Every entry in this file is a machine-learned estimate of what the listed functional would return, not a calculated or measured result. Some random noise has been added.

The estimated r2SCAN data give the segregation energy (energy change on moving the dopant from inside the semiconductor to its most stable interface site) for an extra Pt atom between lattice sites at an interface site in the GdSi (FeB type)/SiGe(001) stack (remark: an idealized interface) as -3.79 eV.
The estimated HSE06 number for the association energy (energy released on pairing, with all species neutral) of a pair of adjacent defects in germanium comprising an interstitial H atom and a single Fe atom replacing Ge is 1.97 eV.
With exchange and correlation described by estimated r2SCAN, the relaxed work of separation (cost per unit area of detaching the film, with the impurity on the more favourable face) for the interface between Ag(001) and rutile-type SnO2(101) containing Cl impurities at 1.4e15 cm⁻² (remark: not checked against measurements) is 0.2 J/m².
In the case of HfRu on Si(110) with the N interstitial at the interface (remark: an idealized interface), the best-site segregation energy (interface minus semiconductor interior) from estimated r2SCAN is about -3.1 eV.
